Machine-learning estimates, not calculations

[ML-predicted HSE06] 4H-SiC, nearest-neighbor pair of substitutional Ti on the C sublattice and substitutional O on the C sublattice: pair binding energy for a Fermi level at mid-gap = 0.72 eV
[ML-HSE06] β-Si3N4, extra, interstitial O atom beside interstitial Fe: complex binding energy with E_F at mid-gap = 2.15 eV
[estimated HSE06] monoclinic ZrO2, N at an interstitial site immediately neighbouring Nb on the Zr sublattice: fixed-charge binding energy for Nb_Zr(+1) + N_i(-2) → Nb_Zr–N_i(-1) = 0.85 eV
[surrogate HSE06] HfZrO4 (Pc), S-on-O substitution and Ga substituting for Hf on neighbouring sites, an ordered alloy: association energy for Ga_Hf(-3) + S_O(0) → Ga_Hf–S_O(-3) = 0.97 eV
[ML-estimated HSE06] zinc-blende GaSb (F-43m), nearest-neighbour configuration of Ge at a site normally held by Ga and Nb on the Ga sublattice: binding energy (positive if they attract) (Ge_Ga(+1) + Nb_Ga(0) → Ge_Ga–Nb_Ga(+1)) = 0.02 eV
[surrogate HSE06] ferroelectric orthorhombic HfO2, Si on O's site next to Sr on Hf's site: energy released by the reaction Si_O(-1) + Sr_Hf(-2) → Si_O–Sr_Hf(-3) = 0.02 eV
[ML-HSE06] wurtzite AlN, As on N's site next to interstitial N: binding energy of the neutral pair = 0.61 eV
[ML-estimated HSE06] β-Ga2O3, complex of Ti on the Ga site and an Y atom occupying a Ga site: binding energy of the 0 complex = 0.04 eV
[estimated HSE06] wurtzite GaN (P63mc), Lu atom occupying a Ga site paired with a Co interstitial: binding energy of the pair in charge state +2 = 0.22 eV
[estimated HSE06] α-quartz SiO2, P_O substitutional defect adjacent to the Si monovacancy: binding energy of the +3 complex = 11.7 eV
[ML-predicted HSE06] diamond, O replacing a C atom paired with a K interstitial: pair binding energy for a Fermi level at the conduction band's bottom = 5.13 eV
[ML-estimated HSE06] bixbyite In2O3, single F interstitial with Ag substituting for In as its nearest neighbour: binding energy (positive if they attract) (Ag_In(0) + F_i(-1) → Ag_In–F_i(-1)) = 0.58 eV
[ML-HSE06] cubic GaP, nearest-neighbour configuration of interstitial Be and a single P vacancy: neutral-state association energy = 2.36 eV
[ML-estimated HSE06] α-Al2O3, interstitial Cr next to interstitial F: equilibrium binding energy at the conduction band's bottom = 0.1 eV
[ML-predicted HSE06] silicon, complex of a Cl interstitial and an extra, interstitial Cr atom: binding energy when E_F lies at the valence band's top = 0.14 eV
[ML-HSE06] zinc-blende GaAs, Ag on Ga's site next to Sn on Ga's site: binding energy (positive if they attract) (Fermi level at the valence band's top) = 0.1 eV